Machine-learning estimates, not calculations

Task: estimate the ML-estimated HSE06 result for interstitial Cu and a vacancy left by a missing O atom on neighbouring sites in orthorhombic Si2N2O.
Answer: complex binding energy with E_F at the valence band's top -1.77 eV

Task: estimate the surrogate HSE06 result for a Na atom at an interstitial site beside substitutional Nb on the Hf sublattice in monoclinic HfO2.
Answer: binding energy (Fermi level at the host's own trapped hole's level) -0.08 eV

Task: estimate the ML-HSE06 result for Se on Si's site next to a vacancy of Si in 3C-SiC (remark: shallow levels aren't counted).
Answer: +1/0 ionization level above the VBM 1.55 eV

Q: What does ML-r2SCAN give for Ba_Al–V_Al pair carrying total charge -4 in AlN (wurtzite)?
A: The rate-limiting migration barrier is 2.91 eV.